ML-r2SCAN predicts that a film of Pt3Os on a-ZrO2 (remark: a learned potential made the glass) has an ideal work of separation with unrelaxed surfaces of 1.62 J/m2.
ML-r2SCAN gives a film of crystalline MoTaN2 on a-HfSiO4 (remark: a learned potential made the glass) an ideal work of separation with unrelaxed surfaces of 0.91 J/m2.
ML-r2SCAN predicts that a film of NiTa on a-HfO2, interfacial oxygen 7 nm⁻² (remark: a learned potential made the glass) has an ideal work of separation with unrelaxed surfaces of 2.97 J/m2.
ML-r2SCAN gives Ru3Y on amorphous HfO2 (remark: a learned potential made the glass) an ideal work of separation with unrelaxed surfaces of 3.13 J/m2.
ML-r2SCAN predicts that a film of largely disordered Al3Cd on a-ZrO2 (remark: a learned potential made the glass) has an ideal work of separation with unrelaxed surfaces of 2.10 J/m2.
ML-r2SCAN predicts that a film of crystalline Ir3Ni on a-HfO2 (remark: a learned potential made the glass) has an ideal work of separation with unrelaxed surfaces of 1.44 J/m2.
ML-r2SCAN gives crystalline PtW on amorphous HfSiO4 (remark: a learned potential made the glass) an ideal work of separation with unrelaxed surfaces of 1.67 J/m2.
ML-r2SCAN predicts that crystalline CuRh on amorphous Al2O3 (remark: a learned potential made the glass) has an ideal work of separation with unrelaxed surfaces of 1.14 J/m2.